Learned estimates of DFT results for real and hypothetical materials (not simulated directly).

rhombohedral La4NbSe3 (R-3m) was studied in ML-r²SCAN+rVV10, where its bulk/shear modulus ratio equals 2.11.
tetragonal Ba2Ag3Ga5 (P-4m2) was studied in ML-r²SCAN, where its bulk/shear modulus ratio equals 2.63.
cubic Sc6In2SN (Fm-3m) was studied in ML-r²SCAN, where its bulk/shear modulus ratio equals 1.35.
Within ML-r²SCAN, tetragonal SrNiZn6 (P4/mmm) is found to have a bulk/shear modulus ratio of 2.79.
Within ML-r²SCAN, Ba6Cu8Si3Sb9Rh4 (P4mm) is found to have a bulk/shear modulus ratio of 2.08.
cubic HfVCr4 (F-43m) was studied in ML-r²SCAN, where its bulk/shear modulus ratio equals 2.76.
Within ML-r²SCAN+rVV10, monoclinic CsK2RbBi2Au2 (C2/c) is found to have a bulk/shear modulus ratio of 2.25.
cubic NaGeB3 (Pa-3) was studied in ML-r²SCAN, where its bulk/shear modulus ratio equals 1.253.
BaSiAg2 (Pmma) was studied in ML-r²SCAN, where its bulk/shear modulus ratio equals 2.42.
rhombohedral ScCrRh2 (R-3m) was studied in ML-r²SCAN, where its bulk/shear modulus ratio equals 2.40.
hexagonal SnSi (P6_3mc) was studied in ML-r²SCAN, where its bulk/shear modulus ratio equals 1.51.
Within ML-r²SCAN, rhombohedral ScTaMn4 (R3m) is found to have a bulk/shear modulus ratio of 0.977.
Y10Mg3Ni (P63/mmc) was studied in ML-r²SCAN, where its bulk/shear modulus ratio equals 1.98.
LiSrAuIn (Amm2) was studied in ML-r²SCAN, where its bulk/shear modulus ratio equals 2.20.
Within ML-r²SCAN, Hf2ZrAlZn2 (P4/mnc) is found to have a bulk/shear modulus ratio of 1.85.
monoclinic Ni3(SeO4)(TeO3)2 (P2_1) was studied in ML-r²SCAN+rVV10, where its bulk/shear modulus ratio equals 1.92.